Q: What does ML-r2SCAN+rVV10 with HSE06 band edges give for R-3m Th3N4(0001) on Fd-3m Si(110)?
A: The valence-band edge of Th3N4 above that of Si is -0.77 eV.

Q: What does ML-r2SCAN+rVV10 with HSE06 band edges give for tetragonal MgSiAs2 (100) with a cubic NaBr (100) overlayer?
A: The valence-band edge of NaBr above that of MgSiAs2 is -2.70 eV.